Estimated by a model fitted to DFT

Crystal & System & Method & Migration barrier [eV] \\
\hline
bulk 2H-tungsten disulfide & interstitial vanadium diffusion, singly positive & ML-predicted r²SCAN & 1.17 \\